{"formula": "tetragonal Fr3PdF5", "sg": "P4/mbm, tetragonal", "xc": "ML-r2SCAN shifted to the HSE06 gap", "α at 589 nm (direct transitions only) [per μm]": 0.0}
{"formula": "CrAl35As18P18", "sg": "Pm", "xc": "ML-r2SCAN shifted to the HSE06 gap", "α at 589 nm (direct transitions only) [per μm]": 0.8}
{"formula": "monoclinic K6Tb2NpCdBr18", "sg": "C2, monoclinic", "xc": "ML-r2SCAN+rVV10 shifted to the HSE06 gap", "α at 589 nm (direct transitions only) [per μm]": 0.0}
{"formula": "monoclinic CsKNaTaTe4", "sg": "P2_1/m, monoclinic", "xc": "ML-r2SCAN+rVV10 shifted to the HSE06 gap", "α at 589 nm (direct transitions only) [per μm]": 0.4}
{"formula": "orthorhombic CrPtO3", "sg": "F222, orthorhombic", "xc": "ML-r2SCAN shifted to the HSE06 gap", "α at 589 nm (direct transitions only) [per μm]": 2.6}
{"formula": "monoclinic NaBeAlAs2", "sg": "C2/m, monoclinic", "xc": "ML-r2SCAN shifted to the HSE06 gap", "α at 589 nm (direct transitions only) [per μm]": 0.2}
{"formula": "C6H18Cl3BiO3S3", "sg": "P-1", "xc": "ML-r2SCAN+rVV10 shifted to the HSE06 gap", "α at 589 nm (direct transitions only) [per μm]": 0.0}
{"formula": "ScSn2Se4", "sg": "Fddd", "xc": "ML-r2SCAN+rVV10 shifted to the HSE06 gap", "α at 589 nm (direct transitions only) [per μm]": 18.6}
{"formula": "monoclinic Li3ScIr2O6", "sg": "C2/m, monoclinic", "xc": "ML-r2SCAN shifted to the HSE06 gap", "α at 589 nm (direct transitions only) [per μm]": 0.0}
{"formula": "hexagonal FeGeVO5", "sg": "P6_3mc, hexagonal", "xc": "ML-r2SCAN+U shifted to the HSE06 gap", "α at 589 nm (direct transitions only) [per μm]": 0.1}
{"formula": "Cs3NO4", "sg": "C2", "xc": "ML-r2SCAN shifted to the HSE06 gap", "α at 589 nm (direct transitions only) [per μm]": 0.0}
{"formula": "triclinic Si2Te2I", "sg": "P-1, triclinic", "xc": "ML-r2SCAN+rVV10 shifted to the HSE06 gap", "α at 589 nm (direct transitions only) [per μm]": 0.1}
{"formula": "Na3AgBi3BO9", "sg": "P312", "xc": "ML-r2SCAN shifted to the HSE06 gap", "α at 589 nm (direct transitions only) [per μm]": 0.5}
{"formula": "monoclinic C12H12Cl4N2O4", "sg": "C2/c, monoclinic", "xc": "ML-r2SCAN+rVV10 shifted to the HSE06 gap", "α at 589 nm (direct transitions only) [per μm]": 0.0}
{"formula": "monoclinic SrCa3In3TeO10", "sg": "Cm, monoclinic", "xc": "ML-r2SCAN shifted to the HSE06 gap", "α at 589 nm (direct transitions only) [per μm]": 0.8}
{"formula": "orthorhombic RbNaCr2O4", "sg": "P2_12_12, orthorhombic", "xc": "ML-r2SCAN+U shifted to the HSE06 gap", "α at 589 nm (direct transitions only) [per μm]": 0.0}
{"formula": "monoclinic Y2MnF8", "sg": "C2/m, monoclinic", "xc": "ML-r2SCAN shifted to the HSE06 gap", "α at 589 nm (direct transitions only) [per μm]": 0.0}
{"formula": "trigonal Ag2HfCl6", "sg": "P-31m, trigonal", "xc": "ML-r2SCAN+rVV10 shifted to the HSE06 gap", "α at 589 nm (direct transitions only) [per μm]": 0.0}
{"formula": "monoclinic Cu2TiSi4O12", "sg": "C2/m, monoclinic", "xc": "ML-r2SCAN+U shifted to the HSE06 gap", "α at 589 nm (direct transitions only) [per μm]": 0.0}
{"formula": "Rb2SnF6", "sg": "Fm-3m", "xc": "ML-r2SCAN+rVV10 shifted to the HSE06 gap", "α at 589 nm (direct transitions only) [per μm]": 0.0}
{"formula": "tetragonal (NH4)4HgCl6", "sg": "P4/mnc, tetragonal", "xc": "ML-r2SCAN+rVV10 shifted to the HSE06 gap", "α at 589 nm (direct transitions only) [per μm]": 0.0}
{"formula": "K5Zr2F13", "sg": "C2/m", "xc": "ML-r2SCAN shifted to the HSE06 gap", "α at 589 nm (direct transitions only) [per μm]": 0.0}
{"formula": "tetragonal BaPbW2O8", "sg": "I-4, tetragonal", "xc": "ML-r2SCAN+rVV10 shifted to the HSE06 gap", "α at 589 nm (direct transitions only) [per μm]": 0.0}
{"formula": "rhombohedral SrPdBr6", "sg": "R-3m, rhombohedral", "xc": "ML-r2SCAN+rVV10 shifted to the HSE06 gap", "α at 589 nm (direct transitions only) [per μm]": 36.1}
{"formula": "monoclinic Na2Be2Te2S", "sg": "C2/m, monoclinic", "xc": "ML-r2SCAN+rVV10 shifted to the HSE06 gap", "α at 589 nm (direct transitions only) [per μm]": 0.0}
{"formula": "hexagonal DyV7O19", "sg": "P-6c2, hexagonal", "xc": "ML-r2SCAN shifted to the HSE06 gap", "α at 589 nm (direct transitions only) [per μm]": 0.0}
{"formula": "monoclinic WO(Ge2O5)(GeO3)", "sg": "Cc, monoclinic", "xc": "ML-r2SCAN+rVV10 shifted to the HSE06 gap", "α at 589 nm (direct transitions only) [per μm]": 0.0}
{"formula": "triclinic AsH12C26NF10", "sg": "P-1, triclinic", "xc": "ML-r2SCAN+rVV10 shifted to the HSE06 gap", "α at 589 nm (direct transitions only) [per μm]": 0.0}
{"formula": "rhombohedral K2Ti(LaO3)2", "sg": "R-3m, rhombohedral", "xc": "ML-r2SCAN shifted to the HSE06 gap", "α at 589 nm (direct transitions only) [per μm]": 0.0}
{"formula": "rhombohedral RbGa(SeO4)2", "sg": "R-3, rhombohedral", "xc": "ML-r2SCAN shifted to the HSE06 gap", "α at 589 nm (direct transitions only) [per μm]": 0.0}
{"formula": "Al2Ga4S9", "sg": "Cmcm", "xc": "ML-r2SCAN+rVV10 shifted to the HSE06 gap", "α at 589 nm (direct transitions only) [per μm]": 0.0}
{"formula": "orthorhombic Ag2CoGaF7", "sg": "Imma, orthorhombic", "xc": "ML-r2SCAN+U+rVV10 shifted to the HSE06 gap", "α at 589 nm (direct transitions only) [per μm]": 0.0}